Surrogate-model predictions

## Nb (110)/Mo2N (001) (anti-anatase type)
surrogate r2SCAN+rVV10 results
remark: this method has passed no lab check, and failed one on pairs that react
interfacial work of separation: 4.1 J/m²

## tetragonal BaO2 (001) covered by hexagonal ScB2 (11-20)
surrogate r2SCAN+rVV10 results
remark: this method failed a lab check: work of separation
interfacial work of separation: 2.4 J/m²

## P63/mmc MnBi(10-10) on Im-3m Ir3Ge7(100)
surrogate r2SCAN+rVV10 results
interfacial work of separation: 1.5 J/m²

## tetragonal Cu2CdSiTe4 (001) covered by cubic HfRu (100)
surrogate r2SCAN+rVV10 results
remark: this method failed a lab check: work of separation
interfacial work of separation: 2.5 J/m²

## hexagonal NiSb (10-11) covered by orthorhombic SrSn (111)
surrogate r2SCAN+rVV10 results
interfacial work of separation: 1.8 J/m²

## tetragonal MgSb2O6 (001) covered by cubic MgPd (110)
surrogate r2SCAN+rVV10 results
remark: this method failed a lab check: work of separation
interfacial work of separation: 3.3 J/m²

## orthorhombic Li2PdO2 (001) covered by cubic YPd3 (100)
surrogate r2SCAN+rVV10 results
remark: this method failed a lab check: work of separation
interfacial work of separation: 1.3 J/m²

## CuPd(110) on Ti-ended Ti2AlC(0001) (211 MAX structure)
surrogate r2SCAN+rVV10 results
remark: this method has passed no lab check, and failed one on pairs that react
interfacial work of separation: 4.8 J/m²

## monoclinic AlNbO4 (110) covered by cubic Ag (111)
surrogate r2SCAN+rVV10 results
remark: this method failed a lab check: work of separation
interfacial work of separation: 0.7 J/m²

## trigonal Ge2Sb2Te5 (0001) covered by tetragonal SrGa4 (101)
surrogate r2SCAN+rVV10 results
remark: this method failed a lab check: work of separation
interfacial work of separation: 0.8 J/m²

## rhombohedral KDyS2 (0001) covered by tetragonal CdAs2 (100)
surrogate r2SCAN+rVV10 results
interfacial work of separation: 0.6 J/m²

## cubic LaMg2 (100) covered by hexagonal ZrNi3 (0001)
surrogate r2SCAN+rVV10 results
interfacial work of separation: 2.7 J/m²

## cubic Ir (111) covered by hexagonal Tm (0001)
surrogate r2SCAN+rVV10 results
interfacial work of separation: 5.1 J/m²

## rhombohedral CuAlO2 (11-20) covered by hexagonal Hf (0001)
surrogate r2SCAN+rVV10 results
remark: this method failed a lab check: work of separation
interfacial work of separation: 2.3 J/m²

## Pt3Sn (111)/YAlO3 (010) (orthorhombic perovskite type)
surrogate r2SCAN+rVV10 results
remark: this method failed a lab check: a work of adhesion's change between two substrates
interfacial work of separation: 2.2 J/m²

## orthorhombic Sr2Ge (100) covered by cubic Mo3Ge (100)
surrogate r2SCAN+rVV10 results
remark: this method failed a lab check: work of separation
interfacial work of separation: 1.9 J/m²